# A fitted model's guesses for possibly hypothetical materials (not calculations)

Calculations on hexagonal Ge2TeS3 [P-6m2] with ML-r2SCAN+rVV10 and r2SCAN yield a largest squared thickness coupling factor of 0.12 %.
With ML-r2SCAN meta-GGA, we obtain for monoclinic Ga3AlSr2Si2O12 [Cc] a largest squared thickness coupling factor of 2.65 %.
With ML-r2SCAN meta-GGA, we obtain for Sc2GaCuSi2Te9 [I-4] a largest squared thickness coupling factor of 0.20 %.
Calculations on orthorhombic MgSrBaAs2 [Cmc2_1] with ML-r2SCAN+rVV10 and r2SCAN yield a largest squared thickness coupling factor of 5.88 %.
With ML-r2SCAN meta-GGA, we obtain for monoclinic AgTl10LiS16 [P2_1] a largest squared thickness coupling factor of 1.67 %.
Calculations on orthorhombic PtAgAsS2 [Cmc2_1] with ML-r2SCAN meta-GGA yield a largest squared thickness coupling factor of 0.46 %.
Calculations on triclinic Ti9Hf2K4Te8AsO42 [P1] with ML-r2SCAN and HSE06 yield a largest squared thickness coupling factor of 4.60 %.
With ML-r2SCAN+U and HSE06, we obtain for trigonal WIn5Mn2Ba3O17 [P321] a largest squared thickness coupling factor of 1.06 %.
Calculations on tetragonal SnAlAgSe4 [I-4] with ML-r2SCAN+rVV10 and r2SCAN yield a largest squared thickness coupling factor of 0.93 %.
With ML-r2SCAN meta-GGA, we obtain for hexagonal PbCuTb3S7 [P6_3] a largest squared thickness coupling factor of 5.90 %.
Calculations on rhombohedral GeP2Se6 [R3] with ML-r2SCAN+rVV10 and r2SCAN yield a largest squared thickness coupling factor of 0.32 %.
With ML-r2SCAN meta-GGA, we obtain for orthorhombic Y2P4O13 [C222_1] a largest squared thickness coupling factor of 0.00 %.